Surrogate-model predictions

{"formula": "GaInO4Zn", "sg": "P2/m", "case": "Sr_Ga–Ta_Zn pair, atomically ordered alloy", "xc": "ML-HSE06 hybrid DFT", "binding energy (positive if they attract) (Fermi level at the valence band's top) [eV]": -0.04}
{"formula": "θ-Al2O3", "sg": "C2/m", "case": "Si_Al–Mn_i pair", "xc": "surrogate HSE06 hybrid DFT", "binding energy (positive if they attract) (Fermi level at mid-gap) [eV]": -0.39}
{"formula": "4H-SiC", "sg": "P63mc", "case": "Pt on Si's site next to interstitial N", "xc": "ML-estimated HSE06 hybrid DFT", "binding energy (positive if they attract) (Pt_Si(-2) + N_i(-1) → Pt_Si–N_i(-3)) [eV]": 0.35}
{"formula": "zinc-blende GaAs", "sg": "F-43m", "case": "Ga on As's site next to interstitial F", "xc": "ML-predicted HSE06 hybrid DFT", "binding energy (positive if they attract) (Ga_As(-1) + F_i(-1) → Ga_As–F_i(-2)) [eV]": 0.1}
{"formula": "β-Ga2O3", "case": "N_O–Sc_Ga pair", "xc": "ML-HSE06 hybrid DFT", "binding energy (positive if they attract) (N_O(+1) + Sc_Ga(0) → N_O–Sc_Ga(+1)) [eV]": -0.24}
{"formula": "bixbyite In2O3", "sg": "Ia-3", "case": "As_O–Zr_In pair", "xc": "surrogate HSE06 hybrid DFT", "binding energy (positive if they attract) (As_O(+1) + Zr_In(+1) → As_O–Zr_In(+2)) [eV]": -0.18}
{"formula": "monoclinic HfO2", "sg": "P21/c", "case": "Lu on Hf's site next to Se on O's site", "xc": "ML-predicted HSE06 hybrid DFT", "binding energy (positive if they attract) (Lu_Hf(-1) + Se_O(+2) → Lu_Hf–Se_O(+1)) [eV]": 0.78}
{"formula": "zircon-type HfO4Si", "case": "Cd_Si–V_Hf pair", "xc": "ML-predicted HSE06 hybrid DFT", "binding energy (positive if they attract) (Cd_Si(0) + v_Hf(0) → Cd_Si–v_Hf(0)) [eV]": 2.36}